Machine-learning estimates, not calculations

| Compound | Functional | Remark | Work of separation (WoS) [J/m²] |
|---|---|---|---|
| orthorhombic CaH2(100)/SiO2(001) [I-42d] | estimated r2SCAN+rVV10 | - | 2.19 |
| cubic SrTl(110)/rock-salt InTe(100) | estimated r2SCAN+rVV10 | - | 1.11 |
| Im-3m Na(110) on Pa-3 PtP2(110) | estimated r2SCAN+rVV10 | this method failed a lab check: work of separation | 1.48 |
| fcc Ag(111)/cubic TiIr3(110) | estimated r2SCAN+rVV10 | - | 2.9 |
| P-6m2 GaSe(0001) on Cmcm Ta3N5(001) | estimated r2SCAN+rVV10 | - | 0.4 |
| hexagonal NbN(10-10)/rhombohedral RbLuSe2(10-11) | estimated r2SCAN+rVV10 | this method failed a lab check: work of separation | 0.33 |
| cementite-type Cr3C(001)/hexagonal Pd2Si(10-10) | estimated r2SCAN+rVV10 | - | 4.56 |
| hexagonal Pt2Si3(10-10)/perovskite KMgH3(100) | estimated r2SCAN+rVV10 | this method failed a lab check: work of separation | 0.88 |